PbBi8Ge5O24 (I-4) by ML-r2SCAN+U (remark: without LO-TO splitting) -> highest zone-center phonon 804 cm-1